film of cubic TaN (100) on cubic Na2Se (111) by ML-r²SCAN+rVV10 with HSE06 band edges (remark: this method failed a lab check) -> n-type Schottky barrier 0.3 eV
film of body-centered cubic Mo (110) on trigonal CaZn2P2 (0001) by ML-r²SCAN+rVV10 with HSE06 band edges (remark: this method failed a lab check) -> n-type Schottky barrier 0.6 eV
film of CsCl-type VTc (100) on tetragonal ZnF2 (110) by ML-r²SCAN+rVV10 with HSE06 band edges (remark: this method failed a lab check) -> n-type Schottky barrier 1.2 eV
film of orthorhombic TiSi (001) on orthorhombic LaAsTe (100) by ML-r²SCAN+rVV10 with HSE06 band edges (remark: this method failed a lab check) -> n-type Schottky barrier 0.1 eV
film of cubic LaPt2 (110) on orthorhombic Si2N2O (010) by ML-r²SCAN+rVV10 with HSE06 band edges (remark: this method failed a lab check) -> n-type Schottky barrier 3.9 eV
film of hexagonal Sm (0001) on tetragonal BaHfN2 (001), fit 2 by ML-r²SCAN+rVV10 with HSE06 band edges (remark: this method failed a lab check; 4f levels left out) -> n-type Schottky barrier 0.2 eV
film of CsCl-type HoMg (100) on B1 MgO (100) by ML-r²SCAN+rVV10 with HSE06 band edges (remark: this method failed a lab check; 4f levels left out) -> n-type Schottky barrier 1.6 eV
film of tetragonal MoSi2 (001) on trigonal Te (10-10) by ML-r²SCAN+rVV10 with HSE06 band edges (remark: this method failed a lab check) -> n-type Schottky barrier 0.3 eV
film of α-Ti3SiC2 (0001) on orthorhombic MgB7 (001) by ML-r²SCAN+rVV10 with HSE06 band edges (remark: this method failed a lab check) -> n-type Schottky barrier 0.7 eV
P-62m Yb3Si5(10-10) on P4/nmm LaSF(001) by ML-r²SCAN+rVV10 with HSE06 band edges (remark: this method failed a lab check) -> n-type Schottky barrier -0.2 eV
film of L21 Co2MnSn (110) on sillenite-type Bi12SiO20 (110) by ML-r²SCAN+rVV10 with HSE06 band edges (remark: this method failed a lab check) -> n-type Schottky barrier 1.4 eV
film of tetragonal Pt2Si (100) on trigonal SrMg2Bi2 (0001) by ML-r²SCAN+rVV10 with HSE06 band edges (remark: this method failed a lab check) -> n-type Schottky barrier 0.5 eV
film of orthorhombic Hf3AlN (001) on B3 BeTe (100) by ML-r²SCAN+rVV10 with HSE06 band edges (remark: this method failed a lab check) -> n-type Schottky barrier 1.4 eV
film of cubic LaCd (100) on cubic AlSb (110) by ML-r²SCAN+rVV10 with HSE06 band edges (remark: this method failed a lab check) -> n-type Schottky barrier 0.9 eV
film of hexagonal Ti (10-11) on cubic Mg2Sn (110) by ML-r²SCAN+rVV10 with HSE06 band edges (remark: this method failed a lab check) -> n-type Schottky barrier 0.0 eV
film of orthorhombic ScSi (001) on hexagonal AlN (11-20) by ML-r²SCAN+rVV10 with HSE06 band edges (remark: this method failed a lab check) -> n-type Schottky barrier 2.4 eV